# Estimates from a network trained on simulations for real and hypothetical materials (not calculations)

- tetragonal TiNi5Al2 in I4/mmm: ML-r2SCAN plasmonic quality factor −ε1/ε2 at 633 nm 0.06
- OGa5Al in P4/mmm: ML-r2SCAN plasmonic quality factor −ε1/ε2 at 633 nm 1.23
- Ba6MgCu2 in Immm: ML-r2SCAN plasmonic quality factor −ε1/ε2 at 633 nm 0.70
- tetragonal Ca2Rh3ZnAs4 in P-4m2: ML-r2SCAN plasmonic quality factor −ε1/ε2 at 633 nm 0.51
- Sc2Mn3Pt in R-3m: ML-r2SCAN plasmonic quality factor −ε1/ε2 at 633 nm 0.15
- Sc7Zn4CoRh4 in P1: ML-r2SCAN plasmonic quality factor −ε1/ε2 at 633 nm 0.12
- hexagonal Ta9AlZn3W3 in P6_3/mmc: ML-r2SCAN plasmonic quality factor −ε1/ε2 at 633 nm 0.01
- hexagonal BaAl2Sn3 in P6/mmm: ML-r2SCAN plasmonic quality factor −ε1/ε2 at 633 nm 0.84